Cd3La2Ge3O12 (space group Ia-3d) by ML-HSE06 -> estimated band gap 3.6 eV
Zr3Ni2O (space group P4132), neutral Ni vacancy, Ni-rich by ML-r²SCAN -> defect formation energy 1.9 eV
Mo5Cu3 (space group P4/mmm), (110) surface by ML-r²SCAN -> surface energy 2.5 J/m2
amorphous zirconium hafnium tellurium oxide (Hf/(Zr+Hf+Te) = 0.23, Te/(Zr+Hf+Te) = 0.13) by ML-r2SCAN+rVV10 (remark: a learned potential made the glass) -> Young's modulus 122 GPa
AgSbO3/LaAlO3 heterostructure, coherently strained to (001)-oriented Ba0.5Pb0.5Ti0.25Ge0.75O3 by an ML model of a dielectric-dependent hybrid+SOC (remark: this method failed a lab check) -> electron barrier from the first layer into the second 3.9 eV
C9H7FN2O (space group P212121) by ML-r2SCAN+rVV10 -> estimated band gap 3.4 eV
La2WPt3Si4 (space group P-4m2) by ML-r²SCAN -> bulk modulus 153 GPa
Ba2Sn (space group Pnma), K-for-Ba substitution, optimal growth conditions for forming the defect by ML-r2SCAN with HSE06 band edges (remark: further charges may be stable) -> formation energy with Fermi level in mid gap 0.2 eV
Ni2GaSi3 (space group R3m), (10-11) surface by ML-RPBE -> adsorption energy of O by RPBE 0.0 eV
amorphous Al75Ga25 oxynitride with 47% N by ML-r2SCAN+rVV10 (remark: a learned potential made the glass) -> formation energy -2.0 eV/atom
K0.5Na0.5SbO3/Ba0.5Pb0.5SnO3 on PbTiO3(001) by an ML model of a dielectric-dependent hybrid+SOC (remark: this method failed a lab check) -> hole barrier from the first layer into the second -0.8 eV
BaYO(BO3) (space group C2/m) by ML-r²SCAN -> electronic permittivity 3.3
CaMg7Ni8O16 (space group R-3m) by ML-r2SCAN+U -> bulk modulus 184 GPa
TaFe3Ge6O16 (space group Cmce), Fe vacancy diffusion, ion charge: 3, path: the easiest by ML-r2SCAN+U on a learned potential's paths -> migration barrier 1.5 eV
monolayer SnS on a Ga(010) electrode by ML-r2SCAN+rVV10 -> unrelaxed work of separation 1.0 J/m²
CaLaCuTe2Se (space group Cmcm), Ca migration by the vacancy mechanism, charge: 1, path: the easiest by ML-HSE06 on a learned potential's paths -> migration barrier 1.1 eV
Ba8Pd2Pt3 (space group C2/m) by ML-r²SCAN -> energy of formation -0.6 eV/atom
LaRu2P2 (space group I4/mmm), La vacancy diffusion, path: the easiest by ML-r2SCAN on a learned potential's paths -> migration barrier 2.7 eV
SrY2O4 (space group Cmcm) by ML-r²SCAN (remark: without LO-TO splitting) -> top optical phonon 596 cm-1
PtFe4Ga (space group P-3m1), (01-12) surface by ML-r²SCAN -> surface energy 2.0 J/m2
Pb5Ti6GeO18 (space group P4mm) by ML-r2SCAN+rVV10 -> hole mass 0.9 m_e
crystalline Mo3TaC4/a-Al2O3 interface by ML-r²SCAN (remark: a learned potential made the glass; this method failed a lab check) -> effective work function 4.1 eV
Mg2ZnO3 (space group P-3m1), Al-for-Mg substitution by ML-r2SCAN with HSE06 band edges (remark: further charges may be stable) -> transition level above valence band (+1/0) 5.0 eV
K(110) on MgF2(100) (rutile structure) by ML-r2SCAN+rVV10 with HSE06 band edges -> electron barrier 0.9 eV